The following values are all machine-learning estimates of the named functional's results, rather than calculations or measurements. Some random noise has been added.

Using surrogate r2SCAN, we find that the relaxed separation work (lower of the values for leaving the impurity on the film or on the substrate) for the In(101)/ScB2(10-11) (aluminium diboride structure) junction incorporating Zr impurities at 1.3e15 cm⁻² (remark: not checked against measurements) is 2.6 J/m2.
Checked the surrogate r2SCAN relaxed separation energy per unit area for the Pd(111)/rutile-type RuO2(100) junction incorporating a sheet density of 1.2e15 F atoms per cm² (remark: not checked against measurements) and got 1.3 J/m2.
The surrogate r2SCAN value of the relaxed work of separation (cost per unit area of detaching the film, with the impurity on the more favourable face) for the Ir(001)/TiO2-ended cubic perovskite-type BaTiO3(001) stack with 11.0 atoms of S per square nanometre between the layers (remark: not checked against measurements) is about 0.0 J/m².
In this work, the work of adhesion (energy per area to part the interface into relaxed surfaces, leaving the impurity where the energy is lower) for the Sn(100)/MnP-type PtSi(210) boundary decorated with N impurities at 1.2e15 cm⁻² (remark: this method has passed no lab check, and failed one on pairs that react) at the surrogate r2SCAN+rVV10 level is 1.56 J/m2.
This section concerns CoAl(110)/Ta-ended tungsten carbide-type TaN(10-11) with 4.4 N atoms per square nanometre between film and substrate (remark: not checked against measurements), whose relaxed separation work (lower of the values for leaving the impurity on the film or on the substrate) in surrogate r2SCAN is 2.76 J/m2.
Applied to the Ir(111)/HfO2(111) (baddeleyite structure) interface with 10.3 atoms/nm² of O (remark: not checked against measurements), surrogate r2SCAN gives the work of adhesion (energy per area to part the interface into relaxed surfaces, leaving the impurity where the energy is lower) as 0.1 J/m2.
Next is TiSi2(111) (C54 structure) covered first with 8.9 atoms/nm² of Cl and then with Ce(111) (remark: not checked against measurements), where surrogate r2SCAN puts the relaxed separation work at about 0.90 J/m2.
Using surrogate r2SCAN, we find that the work of adhesion (energy per area to part the interface into relaxed surfaces, leaving the impurity where the energy is lower) for NiAl(110) deposited over S at an areal density of 9.2 nm^-2 on B-ended ZrB2(0001) (aluminium diboride structure) (remark: not checked against measurements) is 0.5 J/m².
Note that the surrogate r2SCAN film-substrate work of separation (including relaxation, with the impurity remaining on the surface where it is more stable) for Al(001) bonded to Al2O3(0001) (corundum structure) with 5.1 atoms/nm² of Cr in between (remark: not checked against measurements) is 1.3 J/m².
Surrogate r2SCAN predicts the interfacial work of separation for Fe(110) in contact with rock salt-type TiN(001) across an interface containing C impurities at 7.5e14 cm⁻² (remark: not checked against measurements) to be 1.51 J/m2.
The separation energy per unit area (after relaxation, impurity kept on the side that minimizes the energy) that surrogate r2SCAN+rVV10 assigns to Ti-ended 211 MAX-type Ti2AlN(0001) covered first with an amount of Mn equivalent to 2.50 ML and then with K(110) (remark: this method has passed no lab check, and failed one on pairs that react) is about 1.1 J/m2.
Modelling an overlayer of Pd(111) on CaO(110) (rock salt structure) with an amount of C equivalent to 0.20 ML at the buried interface (remark: not checked against measurements) with surrogate r2SCAN, one finds that the interfacial work of separation (both surfaces relaxed, impurity retained by the one that binds it more strongly) is 1.74 J/m².
Using surrogate r2SCAN, we find that the work of separation (relaxed, with the impurity staying on whichever surface gives the lower energy) for the Mo(110)/TaN-ended ε-Fe2N-type Ta2N(11-21) interface with N at a coverage of 1/3 ML (remark: not checked against measurements) is about 4.1 J/m².
The table lists the surrogate r2SCAN relaxed interfacial work of separation for the TiN(001)/rutile-type TiO2(100) stack with 9.9 atoms/nm² of S between the layers (remark: not checked against measurements) as 0.0 J/m2.
